Predictions of a model fitted to DFT for materials that may not exist (not simulated directly):

amorphous Ti72Pb28 oxide was studied in ML-r2SCAN+rVV10 (remark: a learned potential made the glass), where its formation energy equals -2.91 eV/atom.

MgSb2O in #53 was studied in ML-PBEsol, where its bulk modulus B0 equals 40.6 GPa.

GeBr2 in P-3m1 was studied in ML-r2SCAN+rVV10, where its bulk modulus B0 equals 19.1 GPa.

Phosphorus diffusing interstitially in Sr5GeP2 in #5 (path: the easiest) was studied in ML-r2SCAN+rVV10 on a learned potential's paths, where its migration barrier equals 0.84 eV.

Within ML-r2SCAN, Ni9Si2P in #12 is found to have an E_f of -0.42 eV/atom.

Within ML-r2SCAN, a (001) slab of Ta7B2 in #10 is found to have a surface energy γ of 3.10 J/m2.

SrCaLu2O5 in Cmc21 was studied in ML-r2SCAN, where its effective mass of electrons equals 0.64 m_e.

Within ML-r2SCAN+rVV10 with HSE06 band edges, the zirconium carbide (100)–ML zirconium nitride chloride interface (remark: this method failed a lab check) is found to have an n-type barrier height of 0.05 eV.

Within ML-r2SCAN+rVV10, the MoSi-terminated A15-type trimolybdenum silicide (001)/CuPd (110) interface (remark: this method failed a lab check) is found to have a work of separation of 3.83 J/m2.

Within ML-PBEsol, Mg2In4PoO8 in #71 is found to have a bulk modulus B0 of 120 GPa.

Y10RuAl3 in #194 was studied in ML-r2SCAN, where its Drude plasma frequency equals 1.42 eV.

Within ML-HSE06, LaAl7Ga16N24 in Pm is found to have an E_f of -0.84 eV/atom.